Crystal & Space group & Case & Theory & Result \\
\hline
(001) ZrAgSi surface & Pnma, No. 62 & - & an ML model of the study of adsorption in HSE06+D4 (starting from r2SCAN's structures) & energy of adsorption of OH from the D4-corrected HSE06 hybrid functional -1.3 eV \\
(112) chromium phosphide surface & I4$_{1}$/amd, No. 141 & - & ML-DFT (r2SCAN) & meta-GGA (r2SCAN) adsorption energy for *N -0.1 eV \\
BaCo13Ge3B4 & P42/n & (150) surface & ML-DFT (r2SCAN) & meta-GGA (r2SCAN) adsorption energy for *H -0.8 eV \\
(110) Tl$_{2}$Au$_{5}$ surface & C2/m, No. 12 & - & an ML model of the study of adsorption in HSE06+D4 (starting from r2SCAN+rVV10's structures) & energy of adsorption of CO from the D4-corrected HSE06 hybrid functional -0.4 eV \\
(110) MgNb$_{4}$Ru$_{5}$ surface & P4/mmm, No. 123 & - & an ML model of the study of adsorption in HSE06 (starting from r2SCAN+rVV10's structures) & HSE06 adsorption energy of CO -2.4 eV \\
(001) MgCoAu$_{6}$ surface & I4/mmm, No. 139 & - & ML-RPBE & E$_{ads}$(H) from RPBE 0.3 eV \\
(110) CuTmTe$_{2}$ surface & I$\bar{4}$2d, No. 122 & - & ML-DFT (r2SCAN) & meta-GGA (r2SCAN) adsorption energy for *S -0.4 eV \\
(110) Ga$_{4}$SiAs$_{3}$ surface & P$\bar{4}$3m, No. 215 & - & ML-RPBE & *COOH adsorption energy ΔE from RPBE -0.6 eV \\
SrCu2Ga & R-3m & (0001) surface & ML-DFT (r2SCAN) & meta-GGA (r2SCAN) adsorption energy for *H -0.8 eV \\
Co2NiGe & Cmcm & (001) surface & an ML model of the study of adsorption in HSE06+D4 (starting from r2SCAN+rVV10's structures) & energy of adsorption of CO from the D4-corrected HSE06 hybrid functional -2.1 eV \\
(001) UV$_{2}$CoC$_{4}$ surface & Immm, No. 71 & - & ML-DFT (r2SCAN) & meta-GGA (r2SCAN) adsorption energy for *H -0.4 eV \\
(0001) Pd$_{8}$Zr$_{27}$N$_{24}$ surface & R32, No. 155 & - & an ML model of the study of adsorption in HSE06+D4 (starting from r2SCAN's structures) & HSE06-D4 E$_{ad}$ of H -0.3 eV \\
(0001) Co$_{5}$S$_{3}$ surface & P6$_{3}$/mmc, No. 194 & - & ML-DFT (r2SCAN) & meta-GGA (r2SCAN) adsorption energy for *H -0.4 eV \\
(101) EuInN surface & P4/nmm, No. 129 & - & ML-DFT (r2SCAN) & meta-GGA (r2SCAN) adsorption energy for *H -0.6 eV \\
(110) CuCoNiSn surface & F$\bar{4}$3m, No. 216 & - & ML-DFT (r2SCAN) & meta-GGA (r2SCAN) adsorption energy for *H -0.6 eV \\
(111) CsGaO$_{2}$ surface & Fd$\bar{3}$m, No. 227 & - & ML-DFT (r2SCAN) & E$_{ads}$ of NH$_{3}$ (r2SCAN) -1.2 eV \\
(001) La$_{2}$Fe$_{2}$Ge$_{2}$C surface & C2/m, No. 12 & - & ML-DFT (r2SCAN) & E$_{ads}$ of OOH (r2SCAN) 2.1 eV \\
(01$\bar{1}$2) Zr$_{4}$Ta$_{5}$Fe$_{21}$Rh$_{2}$ surface & R$\bar{3}$m, No. 166 & - & ML-BEEF-vdW, on RPBE's structures & adsorption energy ΔE$_{ads}$ of CO calculated with the BEEF-vdW functional -2.3 eV \\
PdIn & P213 & (100) surface & ML-DFT (r2SCAN) & E$_{ads}$ of CH$_{3}$ (r2SCAN) 1.0 eV \\
(010) NiZn$_{2}$Si$_{3}$As$_{6}$ surface & Fdd2, No. 43 & - & an ML model of the study of adsorption in HSE06+D4 (starting from r2SCAN's structures) & HSE06-D4 E$_{ad}$ of H -0.5 eV \\
(10$\bar{1}$10) Ti$_{20}$TlCd$_{3}$N$_{16}$ surface & R$\bar{3}$m, No. 166 & - & ML-DFT (r2SCAN) & meta-GGA (r2SCAN) adsorption energy for *H -0.8 eV \\
(100) SrPdSn$_{3}$ surface & I4mm, No. 107 & - & an ML model of the study of adsorption in HSE06+D4 (starting from r2SCAN's structures) & HSE06-D4 E$_{ad}$ of F -1.6 eV \\
TiIn & P21/m & (001) surface & ML-DFT (r2SCAN) & E$_{ads}$ of OH (r2SCAN) -1.4 eV \\
(20$\bar{2}$1) TmWCo surface & P$\bar{6}$, No. 174 & - & an ML model of the study of adsorption in HSE06 (starting from r2SCAN's structures) & HSE06 adsorption energy of H -1.1 eV \\
Ca2ZnIn8 & P4/mmm & (001) surface & an ML model of the study of adsorption in HSE06+D4 (starting from r2SCAN's structures) & energy of adsorption of NH$_{3}$ from the D4-corrected HSE06 hybrid functional -0.8 eV \\
(100) skutterudite PrOs$_{4}$P$_{12}$ surface & - & - & ML-RPBE & *OH adsorption energy ΔE from RPBE -0.5 eV \\
(100) Ir$_{4}$TiGe$_{3}$ surface & Pm, No. 6 & - & ML-DFT (r2SCAN) & meta-GGA (r2SCAN) adsorption energy for *O -0.1 eV \\
(21$\bar{3}$4) Nb$_{3}$Fe$_{8}$Cu surface & R3m, No. 160 & - & ML-RPBE & E$_{ads}$(H) from RPBE -0.7 eV \\
(10$\bar{2}$) MgBi$_{2}$Sb$_{4}$Au$_{4}$ surface & P2$_{1}$/m, No. 11 & - & ML-DFT (r2SCAN) & E$_{ads}$ of H$_{2}$O (r2SCAN) -0.7 eV \\
(0001) YZrTe$_{2}$ surface & P$\bar{3}$m1, No. 164 & - & ML-RPBE & *OH adsorption energy ΔE from RPBE -1.9 eV \\
W5NbGe12 & Cmmm & (010) surface & ML-RPBE & E$_{ads}$(H) from RPBE -0.1 eV \\
(12$\bar{3}$1) Sc$_{2}$Cr$_{12}$P$_{7}$ surface & P$\bar{6}$, No. 174 & - & ML-RPBE & E$_{ads}$(S) from RPBE -2.7 eV \\